Surrogate-model predictions

Crystal  Method  W_sep [J/m²]
trigonal Ti3O (0001)/hexagonal AuSn (0001) stack  ML-estimated r2SCAN+rVV10  3.62
rock-salt TbAs (100)/tetragonal BaNb4O6 (001) stack  ML-estimated r2SCAN+rVV10  1.8